Machine-learning estimates, not calculations

Formula; Symmetry; System; Theory; Result
3C-silicon carbide; F-43m, #216; substitutional cadmium on the carbon site next to substitutional boron on the carbon site; ML-predicted hybrid DFT (HSE06); pairing energy (positive = bound) for B_C[-1] + Cd_C[0] -> (B_C–Cd_C)[-1] 0.86 eV
rutile germania; -; substitutional selenium on the oxygen site next to substitutional carbon on the oxygen site; ML-estimated hybrid DFT (HSE06); pairing energy (positive = bound) for C_O[-1] + Se_O[0] -> (C_O–Se_O)[-1] 0.44 eV
bixbyite indium(III) oxide; Ia-3, #206; vanadium at an interstitial site next to substitutional sulfur on the oxygen site; estimated hybrid DFT (HSE06); pairing energy (positive = bound) for n-type limit, EF = Ec 0.22 eV
wurtzite GaN; P63mc; C on N's site next to W on Ga's site; ML-estimated hybrid DFT (HSE06); pairing energy (positive = bound) for neutral defects 3.16 eV
baddeleyite-type hafnia; -; nitrogen at an interstitial site next to substitutional lutetium on the hafnium site; ML-hybrid DFT (HSE06); pairing energy (positive = bound) for Lu_Hf[-1] + N_i[+3] -> (Lu_Hf–N_i)[+2] 1.11 eV
anatase (titania); -; substitutional sulfur on the oxygen site next to substitutional copper on the titanium site; ML-hybrid DFT (HSE06); pairing energy (positive = bound) for n-type limit, EF = Ec 0.79 eV
rutile stannic oxide; P4_2/mnm, #136; substitutional tantalum on the tin site next to substitutional calcium on the tin site; ML-predicted hybrid DFT (HSE06); pairing energy (positive = bound) for Ca_Sn[-1] + Ta_Sn[+1] -> (Ca_Sn–Ta_Sn)[0] 0.99 eV
zinc-blende SiGe; -; substitutional lithium on the germanium site next to substitutional carbon on the silicon site, ordered mixed crystal; ML-hybrid DFT (HSE06); pairing energy (positive = bound) for n-type limit, EF = Ec 0.62 eV
zinc-blende gallium(III) arsenide; F-43m, #216; substitutional tantalum on the gallium site next to substitutional boron on the gallium site; surrogate hybrid DFT (HSE06); pairing energy (positive = bound) for EF = Ev + Eg/2 0.03 eV
hexagonal boron nitride; -; substitutional lanthanum on the boron site next to substitutional carbon on the boron site; ML-estimated hybrid DFT (HSE06); pairing energy (positive = bound) for C_B[0] + La_B[0] -> (C_B–La_B)[0] 0.92 eV
beta-Si3N4; P63/m; Lu on Si's site next to interstitial Mn; ML-predicted hybrid DFT (HSE06); pairing energy (positive = bound) for Lu_Si[-1] + Mn_i[-1] -> (Lu_Si–Mn_i)[-2] -0.02 eV
C; Fd-3m; interstitial C next to interstitial F; surrogate hybrid DFT (HSE06); pairing energy (positive = bound) for C_i[0] + F_i[-1] -> (C_i–F_i)[-1] 1.61 eV
zinc-blende ZnS; F-43m, #216; substitutional selenium on the sulfur site next to substitutional nitrogen on the sulfur site; ML-predicted hybrid DFT (HSE06); pairing energy (positive = bound) for N_S[0] + Se_S[0] -> (N_S–Se_S)[0] 0.41 eV
monoclinic zirconium dioxide; -; substitutional lanthanum on the zirconium site next to substitutional barium on the zirconium site; ML-estimated hybrid DFT (HSE06); pairing energy (positive = bound) for Ba_Zr[0] + La_Zr[-1] -> (Ba_Zr–La_Zr)[-1] 0.48 eV
theta-aluminum oxide; -; beryllium at an interstitial site next to substitutional niobium on the aluminum site; ML-estimated hybrid DFT (HSE06); pairing energy (positive = bound) for Nb_Al[0] + Be_i[+1] -> (Nb_Al–Be_i)[+1] 1.22 eV
diamond-cubic Ge; Fd-3m; P on Ge's site next to interstitial N; surrogate hybrid DFT (HSE06); pairing energy (positive = bound) for P_Ge[+1] + N_i[-1] -> (P_Ge–N_i)[0] 0.91 eV